Learned estimates of DFT results for materials that may not exist (not calculations):

Crystal & Symmetry & System & Functional & Ionization potential (IP) [eV] \\
\hline
trigonal NbPO$_{5}$ & P$\bar{3}$1m & (20$\bar{2}$1) slab, from the bulk band edges & ML-r2SCAN meta-GGA & 9.46 \\
tetragonal MgBe$_{2}$CdSe$_{4}$ & I$\bar{4}$2m & (001) slab, from the bulk band edges & ML-HSE06 hybrid DFT & 6.28 \\